# Output of a DFT surrogate for possibly hypothetical materials (not simulated directly)

Calculations on PtHfSe4 [C2/m] with ML-r2SCAN+rVV10 yield an electron band mass of 0.53 mₑ.

With ML-r2SCAN+U, we obtain for NiV2O2F6 [P1] an electron band mass of 11.8 mₑ.